According to ML-DFT (r2SCAN), ThCo5As3H (Cmcm, orthorhombic) has a Fermi-level spin polarization magnitude of 1.1 %. According to ML-DFT (r2SCAN), Ag4Ga3AlSe8 (P1, triclinic) has a longitudinal g_max of 59 mV m/N. According to ML-DFT (r2SCAN), SiIrIn3 (Pm-3m, cubic) has an absorptive part of the interband relative permittivity at 1 eV of 29.9. According to ML-r2SCAN+rVV10, Tl2S (Fm-3m) has a constant-volume specific heat capacity at 298 K of 0.166 J/(g K). At the ML-DFT (r2SCAN) level, Na3Li10Nb3O14 (Cmmm) shows a tensile modulus of 139 GPa. At the ML-r2SCAN+U level, Ca2GaOsO6 (Cmc21, orthorhombic) shows a density of 5.97 g/cm³. According to ML-r2SCAN+rVV10, LaCaAs (P4/nmm, tetragonal) has an unscreened free-carrier plasma energy ħω_p of 2.07 eV. According to ML-DFT (r2SCAN), Sm5Y9Mn2N14 (P3m1, trigonal) has a wavelength at the reflectance minimum of 524 nm.